Task: estimate the ML-HSE06 hybrid DFT result for a Zn3BeS4(100) slab (P-43m) (from the bulk band edges).
Answer: E_vac − E_CBM 2.25 eV

Q: What does ML-r2SCAN meta-GGA give for Pd6MoGa (P-6m2)?
A: The intensity reflection coefficient at 633 nm is 64.3 %.

Q: What does ML-r2SCAN meta-GGA give for TiRu8Si7 (Pm-3m)?
A: The intensity reflection coefficient at 550 nm is 43.9 %.

Task: estimate the ML-r2SCAN meta-GGA result for WZn2Si2 (P4/mbm).
Answer: DOS(E_F) 0.248 per eV per atom